None of the values below was calculated or measured; each is a machine-learned estimate of what the named method would yield. Some random noise has been added.

Evaluating the interfacial segregation energy (energy at the preferred interface site, taking the semiconductor interior as zero) for the ZrIr2/Si(001) heterointerface hosting gold at an interstitial site (remark: an idealized interface) with surrogate r²SCAN gives -2.5 eV.
Using surrogate r²SCAN+rVV10, we find that the relaxed separation energy per unit area for NiAl(110) in contact with N-terminated ε-Fe2N-type Ta2N(-12-11) across an interface containing phosphorus impurities at 1.2e15 cm⁻² (remark: this method has passed no lab check, and failed one on pairs that react) is 2.1 J m-2.
For the pairing energy for neutral defects (positive if bound) of Br on Ge's site next to interstitial Mn in zinc-blende SiGe (F-43m, an ordered alloy), surrogate HSE yields about 1.70 eV.
Modelling bromine on the arsenic site paired with platinum on the boron site in cubic BAs with surrogate HSE, one finds that the complex binding energy for neutral defects (positive means attraction) is 1.2 eV.
According to surrogate r²SCAN+rVV10, the interfacial work of separation (both surfaces relaxed, impurity retained by the one that binds it more strongly) for the Mo(110)/matlockite-type LaOCl(001) stack with a sheet density of 3.6e14 sulfur atoms per cm² between the layers (remark: this method failed a lab check: a work of adhesion's change between two substrates) equals 0.5 J m-2.
Question: For the sulfur interstitial added to a cluster of two P substituted next to a vacancy in diamond-cubic Ge (Fd-3m), what is the neutral-interstitial binding energy in surrogate HSE? Answer: about 2.8 eV.
Property: work of adhesion (energy per area to part the interface into relaxed surfaces, leaving the impurity where the energy is lower); system: Sb(0001) on Re-terminated rhenium diboride-type ReB2(0001) with 6.9e14 atoms/cm² of chromium between them (remark: this method has passed no lab check, and failed one on pairs that react); surrogate r²SCAN+rVV10 value: about 2.7 J m-2.
The binding energy of the complex for neutral defects (> 0 is attractive) for a defect pair of palladium in an interstitial position and nickel on a lattice site in α-Ge, according to surrogate HSE, is 1.12 eV.
The relaxed work of adhesion for the interface between Au(111) and zircon-type YVO4(100) containing an amount of chlorine equivalent to 0.33 ML (remark: not checked against measurements), according to surrogate r²SCAN, is 0.12 J m-2.
The surrogate HSE number for the interstitial binding energy (relative to the existing neutral cluster and a distant neutral interstitial, positive if bound) of an interstitial molybdenum atom bound to a monovacancy with two Mg substituted in its first shell in Si-I is 2.25 eV.
The surrogate r²SCAN+rVV10 result for the work of separation (relaxed separated slabs minus the joined interface, per unit area, with the impurity on its preferred side) of the In(101)/TaN-terminated ε-Fe2N-type Ta2N(11-21) interface after the addition of titanium at a coverage of 1.18 ML (remark: this method has passed no lab check, and failed one on pairs that react) is 2.68 J m-2.
The surrogate r²SCAN result for the bulk-to-interface segregation energy of the Nb6C5/Si(111) heterointerface hosting one sulfur atom in an interstitial position (remark: an idealized interface) is about -3.3 eV.
For reference, the surrogate HSE binding energy (positive if they attract) (between neutral defects) for the C-Ni pair (C_i–Ni_Ce) in ceria (CeO2) (#225) is 3.3 eV.
The surrogate HSE prediction for the pair binding energy (isolated defects minus complex) for neutral pair from neutral constituents of a Mo interstitial defect next to a Ta interstitial defect (Mo_i–Ta_i) in monoclinic Ga2O3 is -0.1 eV.
Turning to the O–Br complex (OSi–BrGe) in zinc blende SiGe (long-range-ordered alloy), the surrogate HSE pair binding energy for neutral defects (energy cost of separating the pair) amounts to 2.8 eV.
Method: surrogate HSE; property: pairing energy (neutral pair from neutral constituents, positive means attraction); structure: a vacancy of Ga next to interstitial Pt in zinc-blende GaSb (F-43m); value: 2.7 eV.
Entry for a layer of Ni(001) on a substrate of N-terminated TaN(11-21) (ε-TaN type) with 14.3 atoms/nm² of carbon sandwiched between them (remark: not checked against measurements): surrogate r²SCAN relaxed work of separation (cost per unit area of detaching the film, with the impurity on the more favourable face) = 1.31 J m-2.
For the silver interstitial bound to a vacancy with three Se on neighbouring lattice sites in diamond-cubic Ge (Fd-3m), we find the surrogate HSE capture energy (drop in energy on adding one neutral interstitial to the neutral cluster) to be 2.2 eV.
